Calculated results with some random noise added

When the nearest-neighbour configuration of a single Sr atom replacing Hf and the La-on-Hf substitution in Hf0.5Zr0.5O2 in hafnia's polar orthorhombic form, with Hf and Zr in alternate (001) planes is calculated with approximate HSE06 (remark: the host may rearrange around La_Hf–Sr_Hf(+1); the host may rearrange around Sr_Hf(+1)), the defect-pair binding energy for La_Hf(0) + Sr_Hf(+1) → La_Hf–Sr_Hf(+1) is 0.09 eV.

When a Zr_Hf substitution beside Mg at a Hf site in monoclinic HfO2 (space group P21/c) is calculated with approximate HSE06, the association energy for Mg_Hf(-2) + Zr_Hf(0) → Mg_Hf–Zr_Hf(-2) is 0.17 eV.

When a complex of a B atom occupying a Si site and Zr substituting for Si in alpha-quartz SiO2 is calculated with approximate HSE06 (remark: the host may rearrange around B_Si–Zr_Si(+1)), the complex binding energy with E_F at the valence band's top is 0.42 eV.

When F occupying one N site and Be occupying one Ga site side by side in wurtzite GaN (space group P63mc) is calculated with approximate HSE06, the binding energy (positive if they attract) (Be_Ga(-1) + F_N(+2) → Be_Ga–F_N(+1)) is 1.81 eV.

When the In_Ge-F_i complex in diamond-cubic Ge (space group Fd-3m) is calculated with approximate HSE06, the binding energy (positive if they attract) (between neutral defects) is 0.83 eV.

We ran approximate HSE06 on an interstitial N atom paired with the O interstitial at nearest-neighbour distance in diamond cubic Si (space group Fd-3m) and found that its binding energy (positive if they attract) (N_i(-1) + O_i(0) → N_i–O_i(-1)) is 1.06 eV.

When the V_Si-H_i pair in SiGe, ordered as zinc blende (the real alloy is random) is calculated with approximate HSE06, the pair binding energy at total charge 0 is 2.29 eV.

We ran approximate HSE06 on substitutional Al on the C sublattice paired with a missing C atom in diamond (C) and found that its binding energy for all-neutral constituents is 7.2 eV.